However they are worded, all statements below give machine-learned estimates of the named method's results, not calculations or measurements. Some random noise has been added.

The surrogate r2SCAN number for the segregation energy (final minus initial energy as the dopant leaves the semiconductor interior for the best interface site) of interstitial Na in the interfacial region of CoSi (FeSi type)/Si(111) (remark: an idealized interface) is -2.7 eV.
For rock salt-type TiC(110) coated with W(110), with an amount of F equivalent to 1/4 ML at the boundary (remark: not checked against measurements), the film-substrate work of separation (including relaxation, with the impurity remaining on the surface where it is more stable) at the surrogate r2SCAN level of theory is 2.9 J/m².
For the segregation energy (minimum dopant energy over interface sites minus its energy within the semiconductor) for Zn on a host lattice site placed at the amorphous Al0.6Si0.4O1.7-on-Si(001) interface (remark: an idealized interface; a learned potential made the glass), the surrogate r2SCAN value is about 0.3 eV.
The complex binding energy (sum of the two neutral formation energies minus that of the neutral pair) for interstitial Li as a nearest neighbour of Re on a host lattice site in Ge (Fd-3m), according to surrogate HSE06, is 0.9 eV.
Here the interface segregation energy for a substitutional Be atom where Ni3B meets SiGe(110) (remark: an idealized interface) is given by surrogate r2SCAN as -0.84 eV.
Surrogate r2SCAN | Ni at an interstitial site at the interface between Ni2Si and Ge(001) (remark: an idealized interface) | segregation energy (energy change on moving the dopant from inside the semiconductor to its most stable interface site) | -1.94 eV
Note on substitutional Te on the S site directly beside P occupying one Mo site in bulk 2H-MoS2: binding energy (cost of moving the two defects far apart, all species neutral) with surrogate HSE06 is 0.2 eV.
Method: surrogate HSE06; property: attachment energy (one extra neutral interstitial joining a neutral cluster, positive if bound); structure: one H atom in an interstitial position trapped by the vacancy-centred Al4V cluster in silicon; value: 1.8 eV.
If you need the separation energy per unit area (after relaxation, impurity kept on the side that minimizes the energy) for Cr(110)/VC(110) (rock salt structure) with a sheet density of 9.6e14 N atoms per cm² between film and substrate (remark: this method has passed no lab check, and failed one on pairs that react), surrogate r2SCAN+rVV10 gives about 2.9 J/m².
Within the surrogate r2SCAN approximation, the relaxed separation work for Au(111) on RuO2(101) (rutile structure) with Cl at 1/3 monolayer coverage between them (remark: not checked against measurements) takes the value 0.31 J/m².
The surrogate r2SCAN data give the minimum segregation energy (interface minus semiconductor interior, at the most favourable site) for interstitial Cr located at the Si(001)/Hf2Ni (relaxed from COD 1524523) boundary (remark: an idealized interface) as about -3.3 eV.
Result for the Cr(110)/YSi(111) (CrB structure) boundary decorated with 3.7 atoms of C per square nanometre (remark: not checked against measurements), surrogate r2SCAN level, relaxed work of separation (cost per unit area of detaching the film, with the impurity on the more favourable face): about 3.1 J/m².
If you need the relaxed separation energy per unit area for TiN(001) on rutile-type OsO2(110) with 7.5 atoms of S per square nanometre where the two meet (remark: this method has passed no lab check, and failed one on pairs that react), surrogate r2SCAN+rVV10 gives about 2.2 J/m².
Surrogate r2SCAN puts the relaxed work of separation (impurity left on the energetically preferred surface) for the NiAl(110)/C40-type VSi2(11-21) stack with 9.5 C atoms per square nanometre between the layers (remark: not checked against measurements) at about 1.7 J/m².
